{"formula": "Sn3ZnO4", "sg": "P-43m, cubic", "xc": "ML-r²SCAN", "electronic permittivity": 5.62}
{"formula": "ScN", "sg": "P63mc, hexagonal", "case": "nitrogen self-interstitial", "xc": "ML-HSE06", "remark": "further charges may be stable", "transition level above valence band (0/-1) [eV]": 1.61}
{"formula": "interface between vanadium tetraphosphide and gallium nitride (0001)", "xc": "ML-r2SCAN with HSE06 band edges", "remark": "this method failed a lab check", "electron barrier [eV]": 0.63}
{"formula": "interface between palladium monosilicide and zinc sulfide (110)", "xc": "ML-r²SCAN", "interface energy [J/m²]": 1.07}
{"formula": "Ge9Sb6S58Te27 glass", "xc": "ML-r2SCAN with HSE06's shift", "remark": "a learned potential made the glass; this method failed a lab check", "predicted Tauc gap [eV]": 1.13}
{"formula": "Ni2MgSb", "sg": "Fm-3m, cubic", "case": "(331) surface", "xc": "ML-RPBE", "adsorption energy of N by RPBE [eV]": 0.40}
{"formula": "AlK3As2", "sg": "P-1, triclinic", "case": "magnesium substituting for aluminum", "xc": "ML-r2SCAN+rVV10 with HSE06 band edges", "remark": "further charges may be stable", "transition level above valence band (0/-1) [eV]": 0.48}
{"formula": "Ti15MnC15H", "sg": "R-3m, rhombohedral", "case": "neutral hydrogen vacancy, H-rich", "xc": "ML-r²SCAN", "formation energy [eV]": 0.46}